Estimated by a model fitted to DFT

[estimated r2SCAN+rVV10] PbClF(001) grown on LaCuO2(01-12): separation work = 0.47 J/m^2